Output of a DFT surrogate for real and hypothetical materials (not first-principles results):

ML-r²SCAN run on Cs2RhCuO6 (Fm-3m) finished: Re(ε) at 633 nm = -1